Estimates for ideal, clean interfaces

## MnPd(110) [P4/mmm] grown on LaOS(110) [Cmce]
estimated r2SCAN+rVV10 results
remark: this method failed a lab check: work of separation
work of separation: 1.32 J m-2

## Cu(111) [Fm-3m] grown on KPrS2(0001) [R-3m]
estimated r2SCAN+rVV10 results
remark: this method failed a lab check: work of separation
work of separation: 0.41 J m-2

## V3Sb(110) [Pm-3n] grown on KYS2(10-14) [R-3m]
estimated r2SCAN+rVV10 results
remark: this method failed a lab check: work of separation
work of separation: 1.75 J m-2

## Pm-3m YbPd(111) on Pm-3m UO3(100)
estimated r2SCAN+rVV10 results
remark: this method failed a lab check: work of separation
work of separation: 2.51 J m-2

## Ti8Se3(001) [C2/m] grown on Ni(100) [Fm-3m]
estimated r2SCAN+rVV10 results
work of separation: 4.26 J m-2

## Hf(0001)/ZrO2-terminated BaZrO3(001) (cubic perovskite structure)
estimated r2SCAN+rVV10 results
remark: this method failed a lab check: a work of adhesion's change between two substrates
work of separation: 1.78 J m-2

## P63/mmc Hf(10-10) on R-3c Al2O3(01-12)
estimated r2SCAN+rVV10 results
remark: this method failed a lab check: work of separation
work of separation: 2.12 J m-2

## Cmcm Hf3AlN(010) on Fm-3m RbBr(100)
estimated r2SCAN+rVV10 results
remark: this method failed a lab check: work of separation
work of separation: 0.45 J m-2

## Li3Sb(110) [Fm-3m] grown on CaSnO3(10-14) [R-3]
estimated r2SCAN+rVV10 results
work of separation: 1.33 J m-2

## Ir(111)/Nb2C(01−12) (anti-CdI2 structure)
estimated r2SCAN+rVV10 results
remark: this method has passed no lab check, and failed one on pairs that react
work of separation: 4.5 J m-2

## Fm-3m Au(110) on Cmcm Y3Ge4(001)
estimated r2SCAN+rVV10 results
work of separation: 2.67 J m-2

## Ti2GaC(0001) [P63/mmc] grown on Ta2C(0001) [P-3m1]
estimated r2SCAN+rVV10 results
work of separation: 5.57 J m-2